Calculated results with some random noise added

Calculations on a Ga dopant on an Al site paired with interstitial Cu in sapphire (Al2O3) with approximate hybrid DFT (HSE06) (remark: the host may rearrange around Ga_Al–Cu_i(-1); the host may rearrange around Cu_i(-1)) yield a binding energy (Ga(Al)× + Cu(i)′ ⇌ (Ga(Al)-Cu(i))′, isolated defects minus complex) of 1.88 eV. Calculations on F on S's site next to P on S's site in 2H-MoS2 (P63/mmc) with approximate hybrid DFT (HSE06) yield a trap level Et − Ev (−1/0) of 0.46 eV. With approximate hybrid DFT (HSE06), we obtain for a Si dopant on a Ga site paired with a N vacancy in α-GaN a binding energy (Si(Ga)• + V(N)× ⇌ (Si(Ga)-V(N))•, isolated defects minus complex) of -0.13 eV. With approximate hybrid DFT (HSE06), we obtain for a Mg vacancy paired with a Mg vacancy in MgO (Fm-3m) (remark: v_Mg–v_Mg(0) can rearrange into a lower defect; the host may rearrange around v_Mg–v_Mg(0)) a trap level Et − Ev (−2/0) of 1.02 eV. Calculations on Al on Si's site next to a vacancy of C in 4H-SiC (P63mc) with approximate hybrid DFT (HSE06) yield a binding energy (Al(Si)′ + V(C)× ⇌ (Al(Si)-V(C))′, isolated defects minus complex) of 0.78 eV. With approximate hybrid DFT (HSE06), we obtain for In on Hf's site next to interstitial Cu in monoclinic HfO2 (P21/c) a binding energy (neutral pair from neutral constituents, isolated defects minus complex) of 4.83 eV. With approximate hybrid DFT (HSE06), we obtain for F on O's site next to La on Zr's site in monoclinic ZrO2 (P21/c) (remark: the host may rearrange around F_O–La_Zr(+2); the host may rearrange around La_Zr(+2)) a binding energy (Fermi level at the host's own trapped hole's level, isolated defects minus complex) of 0.11 eV. Calculations on a Ca dopant on an Y site paired with an Y vacancy in cubic Y2O3 with approximate hybrid DFT (HSE06) (remark: the host may rearrange around Ca_Y–v_Y(+1); the host may rearrange around Ca_Y–v_Y(0)) yield a trap level Et − Ev (0/+1) of 0.65 eV. Calculations on a C dopant on an O site paired with interstitial K in alpha-quartz SiO2 with approximate hybrid DFT (HSE06) yield a binding energy (neutral pair from neutral constituents, isolated defects minus complex) of 4.48 eV. With approximate hybrid DFT (HSE06), we obtain for a Hf dopant on a Si site paired with an O dopant on a N site in β-Si3N4 (P6_3/m) (remark: some electrons of Hf_Si(-2) may be the host's own; the host may rearrange around O_N(-3); some electrons of O_N(-3) may be the host's own) a binding energy (Fermi level at the conduction band minimum, isolated defects minus complex) of 0.71 eV. With approximate hybrid DFT (HSE06), we obtain for Y on Al's site next to Y on Al's site in wurtzite AlN (P63mc) a trap level Et − Ev (0/+1) of -0.02 eV. With approximate hybrid DFT (HSE06), we obtain for an Al dopant on a La site paired with the O self-interstitial in A-La2O3 a binding energy (neutral pair from neutral constituents, isolated defects minus complex) of -0.4 eV. Calculations on a substitutional Ga atom paired with interstitial H in c-Si with approximate hybrid DFT (HSE06) yield a binding energy (Ga(Si)′ + H(i)• ⇌ (Ga(Si)-H(i))×, isolated defects minus complex) of 0.84 eV. Calculations on Ru(i) migration in LaAlO3 (R-3c) (rhombohedral, charge state +1, unpaired electrons: 1) with approximate hybrid DFT (HSE06) yield a three-dimensional migration energy of 2.49 eV. With approximate hybrid DFT (HSE06), we obtain for a C dopant on an O site paired with a W dopant on a Hf site in HfZrO4 (Pc) (compositionally ordered alloy) (remark: some electrons of C_O–W_Hf(-4) may be the host's own) a trap level Et − Ev (−4/−2) of 5.47 eV. With approximate hybrid DFT (HSE06), we obtain for Al on Ga's site next to Ti on Ga's site in β-Ga2O3 (C2/m) a binding energy (Fermi level at the conduction band minimum, isolated defects minus complex) of 0 eV. With approximate hybrid DFT (HSE06), we obtain for an Al dopant on a B site paired with an O dopant on a N site in hexagonal BN a trap depth Ec − Et (−1/0) of 1.59 eV. With approximate hybrid DFT (HSE06), we obtain for Ga on Zn's site next to N on O's site in InGaZnO4 (P2/m) (an ordered alloy) (remark: Ga_Zn–N_O(+4) may not be converged; N_O(+5) may not be converged) a binding energy (Fermi level at the valence band maximum, isolated defects minus complex) of -3.02 eV. With approximate hybrid DFT (HSE06), we obtain for O on F's site next to O on F's site in CaF2 (Fm-3m) a binding energy (Fermi level in the middle of the gap, isolated defects minus complex) of 0.44 eV. Calculations on an Al dopant on a Si site paired with a Si-on-Hf antisite defect in zircon-type HfSiO4 with approximate hybrid DFT (HSE06) (remark: Al_Si–Si_Hf(+1) can rearrange into a lower defect; Al_Si–Si_Hf can rearrange into a lower defect; the host may rearrange around Al_Si–Si_Hf(+1); the host may rearrange around Al_Si–Si_Hf(+2)) yield a trap level Et − Ev (+1/+2) of 0.14 eV. Calculations on a Ga dopant on an In site paired with interstitial F in c-In2O3 with approximate hybrid DFT (HSE06) (remark: Ga_In–F_i(+2) can rearrange into a lower defect; Ga_In–F_i(+1) can rearrange into a lower defect; Ga_In–F_i(+1) is lower with its parts further apart; Ga_In–F_i can rearrange into a lower defect) yield a trap level Et − Ev (+1/+2) of -0.41 eV.